Values estimated by a neural network for possibly hypothetical materials (not simulated directly).

When In<sub>0.45</sub>Ta<sub>0.44</sub>Hf<sub>0.11</sub>O<sub>x</sub> glass is calculated with ML-r²SCAN with HSE06's shift (remark: a learned potential made the glass; this method failed a lab check), the predicted E<sub>g</sub> (Tauc) is 4.2 eV.
When Nb<sub>0.56</sub>Si<sub>0.23</sub>P<sub>0.21</sub>O<sub>x</sub> glass is calculated with ML-r²SCAN with HSE06's shift (remark: a learned potential made the glass; this method failed a lab check), the predicted E<sub>g</sub> (Tauc) is 4.3 eV.
When amorphous As41Se36Te23 is calculated with ML-r²SCAN with HSE06's shift (remark: a learned potential made the glass; this method failed a lab check), the predicted E<sub>g</sub> (Tauc) is 1.1 eV.
When As–Te–S glass (39 at.% As, 49 at.% Te and 12 at.% S) is calculated with ML-r²SCAN with HSE06's shift (remark: a learned potential made the glass; this method failed a lab check), the predicted E<sub>g</sub> (Tauc) is 0.8 eV.
When Y–Sb–Te glass (17 at.% Y, 26 at.% Sb and 57 at.% Te) is calculated with ML-r²SCAN with HSE06's shift (remark: a learned potential made the glass; this method failed a lab check), the predicted E<sub>g</sub> (Tauc) is 1.0 eV.
We ran ML-r²SCAN with HSE06's shift on amorphous As4S87Te9 (remark: a learned potential made the glass; this method failed a lab check) and found that its predicted E<sub>g</sub> (Tauc) is 1.8 eV.
We ran ML-r²SCAN with HSE06's shift on Ge–Te–Se glass (31 at.% Ge, 40 at.% Te and 29 at.% Se) (remark: a learned potential made the glass; this method failed a lab check) and found that its predicted E<sub>g</sub> (Tauc) is 0.8 eV.
When amorphous Sb20Ge4Te76 is calculated with ML-r²SCAN with HSE06's shift (remark: a learned potential made the glass; this method failed a lab check), the predicted E<sub>g</sub> (Tauc) is 0.5 eV.